ML-r2SCAN meta-GGA predicts that a neutral Au vacancy in YAu (Cmcm) (Au-rich) has a formation energy of 2.23 eV.
ML-r2SCAN meta-GGA predicts that a neutral Cu vacancy in Ca2RhCu3 (R-3m) (Cu-rich) has a formation energy of 1.01 eV.
ML-r2SCAN meta-GGA predicts that a neutral O vacancy in Zn2Ga3CrO8 (R-3m) (O-rich) has a formation energy of 5.19 eV.
ML-HSE06 hybrid DFT gives a neutral O monovacancy (V_{O}) in trigonal gallium manganese oxide (GaMnO3) (No. 162) (O-rich limit) a formation energy of 3.79 eV.
ML-r2SCAN meta-GGA gives a neutral Mn vacancy in BaMn (Cmcm) (Mn-rich) a formation energy of 0.52 eV.
ML-r2SCAN meta-GGA predicts that a neutral S vacancy in GeS2 (Pnma) (S-rich) has a formation energy of 1.16 eV.
ML-r2SCAN meta-GGA gives a neutral C monovacancy (V_{C}) in orthorhombic molybdenum manganese carbide (MoMn4C2) (No. 63) (C-rich limit) a formation energy of 0.81 eV.
ML-r2SCAN+rVV10 gives a neutral S vacancy in Pd3As2S6 (R3) (S-rich) a formation energy of 1.41 eV.
ML-r2SCAN meta-GGA predicts that a neutral N monovacancy (V_{N}) in rhombohedral strontium zirconium nitride (SrZrN2) (No. 166) (N-rich limit) has a formation energy of 2.59 eV.
ML-r2SCAN meta-GGA predicts that a neutral O vacancy in Ba2MgNpO6 (Fm-3m) (O-rich) has a formation energy of 4.63 eV.
ML-r2SCAN meta-GGA gives a neutral O vacancy in ScIn3O3 (P-3m1) (O-rich) a formation energy of 4.73 eV.
ML-r2SCAN meta-GGA gives a neutral Sc monovacancy (V_{Sc}) in hexagonal scandium aluminum hafnium sulfide (Sc3AlHfS7) (No. 173) (Sc-rich limit) a formation energy of 2.42 eV.
ML-r2SCAN+rVV10 predicts that a neutral Pt monovacancy (V_{Pt}) in monoclinic Pd4Pt6S15O5 (No. 10) (Pt-rich limit) has a formation energy of 3.22 eV.
ML-r2SCAN meta-GGA predicts that a neutral Pd monovacancy (V_{Pd}) in tetragonal palladium carbide (Pd3C) (No. 115) (Pd-rich limit) has a formation energy of 1.27 eV.
ML-r2SCAN meta-GGA gives a neutral Mn monovacancy (V_{Mn}) in monoclinic manganese indium gallium phosphide (Mn4InGa4P) (No. 8) (Mn-rich limit) a formation energy of 0.70 eV.
ML-r2SCAN meta-GGA predicts that a neutral O monovacancy (V_{O}) in monoclinic AgRu(PO4)2 (No. 12) (O-rich limit) has a formation energy of 2.48 eV.
ML-r2SCAN meta-GGA predicts that a neutral W monovacancy (V_{W}) in cubic Ni2WGa intermetallic (No. 225) (W-rich limit) has a formation energy of -0.43 eV.
ML-r2SCAN meta-GGA gives a neutral Gd monovacancy (V_{Gd}) in rhombohedral Gd5CB4 (No. 166) (Gd-rich limit) a formation energy of 2.56 eV.
ML-r2SCAN+rVV10 gives a neutral Te monovacancy (V_{Te}) in cubic SnGe7Te8 (No. 225) (Te-rich limit) a formation energy of 2.01 eV.
ML-r2SCAN+rVV10 predicts that a neutral Cl monovacancy (V_{Cl}) in triclinic SrPr3CBr2Cl5 (No. 2) (Cl-rich limit) has a formation energy of 4.49 eV.
ML-r2SCAN meta-GGA predicts that a neutral In monovacancy (V_{In}) in monoclinic In5P8S5 (No. 5) (In-rich limit) has a formation energy of 1.58 eV.
ML-r2SCAN meta-GGA gives a neutral Y monovacancy (V_{Y}) in monoclinic yttrium platinum germanide (Y2PtGe2) (No. 12) (Y-rich limit) a formation energy of 3.49 eV.
ML-r2SCAN meta-GGA gives a neutral N vacancy in BaCaC2N4 (Pnna) (N-rich) a formation energy of 3.27 eV.
ML-r2SCAN meta-GGA gives a neutral S vacancy in Cu15TaNb4S20 (P-42m) (S-rich) a formation energy of 4.05 eV.